# Values estimated by a neural network (not first-principles results)

ML-r2SCAN+rVV10 run on amorphous Ag14Te63Se23 (remark: a learned potential made the glass) finished: energy of formation from the elements = 0.1 eV/atom